Machine-learning estimates, not calculations

{"compound": "wurtzite GaN", "space_group": "P63mc", "system": "Be on Ga's site next to interstitial N", "method": "ML-predicted HSE06 hybrid DFT", "binding energy of the complex for Be_{Ga} (q = 0) + N_{i} (q = +2) -> (Be_{Ga}–N_{i}) (q = +2) (positive if bound) [eV]": 2.75}
{"compound": "β-Ga2O3", "system": "pair made of a missing gallium atom and tungsten incorporated on the gallium sublattice (v_{Ga}–W_{Ga})", "method": "estimated HSE06 hybrid DFT", "binding energy of the complex for W_{Ga} (q = +2) + v_{Ga} (q = -1) -> (W_{Ga}–v_{Ga}) (q = +1) (positive if bound) [eV]": 2.59}
{"compound": "tetragonal HfSiO4", "space_group": "I4_1/amd", "system": "pair made of a nitrogen interstitial and chlorine incorporated on the oxygen sublattice (N_{i}–Cl_{O})", "method": "ML-predicted HSE06 hybrid DFT", "binding energy of the complex for Cl_{O} (q = +1) + N_{i} (q = -1) -> (Cl_{O}–N_{i}) (q = 0) (positive if bound) [eV]": 0.9}
{"compound": "Si-I", "system": "pair made of a nitrogen interstitial and a tungsten substitutional (N_{i}–W_{Si})", "method": "ML-predicted HSE06 hybrid DFT", "binding energy of the complex for W_{Si} (q = +1) + N_{i} (q = 0) -> (W_{Si}–N_{i}) (q = +1) (positive if bound) [eV]": 1.75}
{"compound": "monoclinic ZrO2", "space_group": "P21/c", "system": "Si on Zr's site next to interstitial Mn", "method": "ML-HSE06 hybrid DFT", "binding energy of the complex for Si_{Zr} (q = 0) + Mn_{i} (q = +3) -> (Si_{Zr}–Mn_{i}) (q = +3) (positive if bound) [eV]": 1.45}
{"compound": "alpha-SnO", "space_group": "P4/nmm", "system": "pair made of silicon incorporated on the oxygen sublattice and gallium incorporated on the tin sublattice (Si_{O}–Ga_{Sn})", "method": "ML-estimated HSE06 hybrid DFT", "binding energy of the complex for Ga_{Sn} (q = -1) + Si_{O} (q = +4) -> (Ga_{Sn}–Si_{O}) (q = +3) (positive if bound) [eV]": 2.09}
{"compound": "monoclinic HfO2", "system": "pair made of a lithium interstitial and nickel incorporated on the hafnium sublattice (Li_{i}–Ni_{Hf})", "method": "ML-HSE06 hybrid DFT", "binding energy of the complex for Ni_{Hf} (q = +1) + Li_{i} (q = +1) -> (Ni_{Hf}–Li_{i}) (q = +2) (positive if bound) [eV]": 0.21}
{"compound": "hexagonal La2O3", "system": "pair made of a cobalt interstitial and carbon incorporated on the lanthanum sublattice (Co_{i}–C_{La})", "method": "ML-estimated HSE06 hybrid DFT", "binding energy of the complex for C_{La} (q = +1) + Co_{i} (q = +2) -> (C_{La}–Co_{i}) (q = +3) (positive if bound) [eV]": 0.83}
{"compound": "wurtzite AlN", "space_group": "P63mc", "system": "W on Al's site next to Zn on Al's site", "method": "surrogate HSE06 hybrid DFT", "binding energy of the complex for E_F at the VBM (positive if bound) [eV]": 0.51}
{"compound": "zircon (ZrSiO4)", "system": "pair made of tantalum incorporated on the zirconium sublattice and aluminum incorporated on the silicon sublattice (Ta_{Zr}–Al_{Si})", "method": "estimated HSE06 hybrid DFT", "binding energy of the complex for Al_{Si} (q = -1) + Ta_{Zr} (q = +1) -> (Al_{Si}–Ta_{Zr}) (q = 0) (positive if bound) [eV]": 0.49}
{"compound": "corundum (Al2O3)", "system": "pair made of a chlorine interstitial and silicon incorporated on the aluminum sublattice (Cl_{i}–Si_{Al})", "method": "ML-HSE06 hybrid DFT", "binding energy of the complex for E_F at the CBM (positive if bound) [eV]": 0.42}
{"compound": "cuprite Cu2O", "system": "pair made of a fluorine interstitial and carbon incorporated on the oxygen sublattice (F_{i}–C_{O})", "method": "ML-HSE06 hybrid DFT", "binding energy of the complex for neutral defects (positive if bound) [eV]": 1.5}
{"compound": "h-BN", "space_group": "P6_3/mmc", "system": "pair made of a chromium interstitial and chlorine incorporated on the nitrogen sublattice (Cr_{i}–Cl_{N})", "method": "estimated HSE06 hybrid DFT", "binding energy of the complex for Cl_{N} (q = +2) + Cr_{i} (q = +1) -> (Cl_{N}–Cr_{i}) (q = +3) (positive if bound) [eV]": -1.66}
{"compound": "2H-WSe2", "space_group": "P63/mmc", "system": "Mo on W's site next to Ti on W's site", "method": "surrogate HSE06 hybrid DFT", "binding energy of the complex for E_F at the VBM (positive if bound) [eV]": -0.09}
{"compound": "rhombohedral LaAlO3", "system": "pair made of phosphorus incorporated on the oxygen sublattice and calcium incorporated on the lanthanum sublattice (P_{O}–Ca_{La})", "method": "surrogate HSE06 hybrid DFT", "binding energy of the complex for Ca_{La} (q = -1) + P_{O} (q = +5) -> (Ca_{La}–P_{O}) (q = +4) (positive if bound) [eV]": 1.41}
{"compound": "α-quartz SiO2", "system": "pair made of a fluorine interstitial and calcium incorporated on the silicon sublattice (F_{i}–Ca_{Si})", "method": "estimated HSE06 hybrid DFT", "binding energy of the complex for Ca_{Si} (q = 0) + F_{i} (q = -1) -> (Ca_{Si}–F_{i}) (q = -1) (positive if bound) [eV]": 1.8}
{"compound": "cubic Y2O3", "space_group": "Ia-3", "system": "pair made of indium incorporated on the yttrium sublattice and germanium incorporated on the yttrium sublattice (In_{Y}–Ge_{Y})", "method": "ML-predicted HSE06 hybrid DFT", "binding energy of the complex for Ge_{Y} (q = -2) + In_{Y} (q = 0) -> (Ge_{Y}–In_{Y}) (q = -2) (positive if bound) [eV]": 0.17}
{"compound": "InGaZnO4", "space_group": "P2/m", "system": "P on Ga's site next to interstitial Be, an ordered alloy", "method": "ML-predicted HSE06 hybrid DFT", "binding energy of the complex for P_{Ga} (q = +2) + Be_{i} (q = +2) -> (P_{Ga}–Be_{i}) (q = +4) (positive if bound) [eV]": -1.1}
{"compound": "cubic Sc2O3", "space_group": "Ia-3", "system": "K on Sc's site next to N on O's site", "method": "estimated HSE06 hybrid DFT", "binding energy of the complex for K_{Sc} (q = -2) + N_{O} (q = -1) -> (K_{Sc}–N_{O}) (q = -3) (positive if bound) [eV]": -0.88}
{"compound": "CaF2", "space_group": "Fm-3m", "system": "Ba on Ca's site next to Be on Ca's site", "method": "surrogate HSE06 hybrid DFT", "binding energy of the complex for Ba_{Ca} (q = +1) + Be_{Ca} (q = +1) -> (Ba_{Ca}–Be_{Ca}) (q = +2) (positive if bound) [eV]": 0.53}
{"compound": "zinc blende Si0.5Ge0.5", "space_group": "F-43m", "system": "pair made of sulfur incorporated on the germanium sublattice and phosphorus incorporated on the germanium sublattice (S_{Ge}–P_{Ge}), alloy in an ordered configuration", "method": "ML-HSE06 hybrid DFT", "binding energy of the complex for P_{Ge} (q = +1) + S_{Ge} (q = +1) -> (P_{Ge}–S_{Ge}) (q = +2) (positive if bound) [eV]": -0.12}
{"compound": "rutile SnO2", "space_group": "P42/mnm", "system": "Zr on Sn's site next to interstitial vanadium (V, which isn't a vacancy)", "method": "surrogate HSE06 hybrid DFT", "binding energy of the complex for E_F at the CBM (positive if bound) [eV]": 0.29}
{"compound": "diamond-cubic Ge", "space_group": "Fd-3m", "system": "pair made of a tellurium substitutional and a silver substitutional (Te_{Ge}–Ag_{Ge})", "method": "ML-estimated HSE06 hybrid DFT", "binding energy of the complex for Ag_{Ge} (q = -2) + Te_{Ge} (q = +2) -> (Ag_{Ge}–Te_{Ge}) (q = 0) (positive if bound) [eV]": 1.6}
{"compound": "zinc blende GaAs", "space_group": "F-43m", "system": "pair made of a native gallium interstitial and cadmium incorporated on the gallium sublattice (Ga_{i}–Cd_{Ga})", "method": "ML-estimated HSE06 hybrid DFT", "binding energy of the complex for E_F at the CBM (positive if bound) [eV]": 0.55}
{"compound": "wurtzite BeO", "space_group": "P6_3mc", "system": "pair made of chlorine incorporated on the oxygen sublattice and boron incorporated on the beryllium sublattice (Cl_{O}–B_{Be})", "method": "ML-HSE06 hybrid DFT", "binding energy of the complex for B_{Be} (q = -3) + Cl_{O} (q = +1) -> (B_{Be}–Cl_{O}) (q = -2) (positive if bound) [eV]": 4.42}
{"compound": "4H-SiC", "space_group": "P6_3mc", "system": "pair made of an oxygen interstitial and tellurium incorporated on the silicon sublattice (O_{i}–Te_{Si})", "method": "ML-HSE06 hybrid DFT", "binding energy of the complex for Te_{Si} (q = +2) + O_{i} (q = 0) -> (Te_{Si}–O_{i}) (q = +2) (positive if bound) [eV]": 0.15}
{"compound": "cubic ZnS", "system": "pair made of a hydrogen interstitial and arsenic incorporated on the sulfur sublattice (H_{i}–As_{S})", "method": "ML-HSE06 hybrid DFT", "binding energy of the complex for E_F at midgap (positive if bound) [eV]": 1.37}
{"compound": "cubic MgO", "space_group": "Fm-3m", "system": "pair made of fluorine incorporated on the oxygen sublattice and silver incorporated on the magnesium sublattice (F_{O}–Ag_{Mg})", "method": "ML-estimated HSE06 hybrid DFT", "binding energy of the complex for E_F at the CBM (positive if bound) [eV]": 0.83}
{"compound": "zinc blende AlAs", "system": "pair made of scandium incorporated on the aluminum sublattice and rhenium incorporated on the aluminum sublattice (Sc_{Al}–Re_{Al})", "method": "estimated HSE06 hybrid DFT", "binding energy of the complex for neutral defects (positive if bound) [eV]": 0.14}
{"compound": "2H-MoS2", "system": "pair made of a potassium interstitial and nitrogen incorporated on the sulfur sublattice (K_{i}–N_{S})", "method": "estimated HSE06 hybrid DFT", "binding energy of the complex for N_{S} (q = -1) + K_{i} (q = +1) -> (N_{S}–K_{i}) (q = 0) (positive if bound) [eV]": 0.71}
{"compound": "anatase (TiO2)", "system": "pair made of a nitrogen interstitial and nitrogen incorporated on the oxygen sublattice (N_{i}–N_{O})", "method": "surrogate HSE06 hybrid DFT", "binding energy of the complex for N_{O} (q = +5) + N_{i} (q = +3) -> (N_{O}–N_{i}) (q = +8) (positive if bound) [eV]": -0.72}
{"compound": "tetragonal SrTiO3", "system": "pair made of tungsten incorporated on the strontium sublattice and gallium incorporated on the strontium sublattice (W_{Sr}–Ga_{Sr})", "method": "ML-HSE06 hybrid DFT", "binding energy of the complex for Ga_{Sr} (q = +1) + W_{Sr} (q = +2) -> (Ga_{Sr}–W_{Sr}) (q = +3) (positive if bound) [eV]": 0.22}